All values below are estimates from a machine-learned model of what the named method would give, not calculations or measurements. Some random noise has been added.

For a vacancy left by a missing Ga atom in wurtzite GaN after capturing an interstitial Sc atom, we find the surrogate HSE06 binding energy (separated minus paired, all defects neutral) to be about 9.7 eV.
Question: For the defect formed when a vacancy left by a missing Sr atom captures one Ti atom in an interstitial position in SrTiO3 (I4/mcm) (remark: all defects neutral), what is the binding energy in surrogate HSE06? Answer: 6.8 eV.
For a system consisting of an interstitial Zn atom adjacent to an extra Zr atom between lattice sites in zinc-blende GaAs, the surrogate HSE06 pair dissociation energy (energy needed to split the neutral pair into isolated neutral defects) is 0.8 eV.
With exchange and correlation described by surrogate r2SCAN, the work of separation (relaxed separated slabs minus the joined interface, per unit area, with the impurity on its preferred side) for Pt(111) bonded to orthorhombic perovskite-type LaInO3(001) with S at 2.1 atoms per nm² in between (remark: not checked against measurements) is about 0.63 J/m².
Modelling the W(110)/ZnO(10-10) (wurtzite structure) stack with 0.57 ML of Al between the layers (remark: this method failed a lab check: a work of adhesion's change between two substrates) with surrogate r2SCAN+rVV10, one finds that the separation energy per unit area (after relaxation, impurity kept on the side that minimizes the energy) is about 2.42 J/m².
This section concerns Y2In (relaxed from COD 1539401) on Si(111) with one Cl atom in an interstitial position at the interface (remark: an idealized interface), whose interface segregation energy (referenced to the dopant inside the semiconductor, negative if the best interface site attracts it) in surrogate r2SCAN is -4.3 eV.
The surrogate HSE06 data give the neutral binding energy (referenced to the two isolated neutral defects, positive if pairing is favoured) for the nearest-neighbour pair of an extra Fe atom between lattice sites and interstitial B in zinc-blende AlAs as 3.4 eV.
Note on the Au interstitial at the boundary between SiGe(001) and a film of Pt3Si (remark: an idealized interface): interface segregation energy with surrogate r2SCAN is -2.3 eV.
For reference, the surrogate r2SCAN+rVV10 work of separation after relaxation for the Ta(110)/MgO(110) (rock salt structure) interface with B at 0.45 monolayer coverage (remark: this method failed a lab check: a work of adhesion's change between two substrates) is 2.70 J/m2.
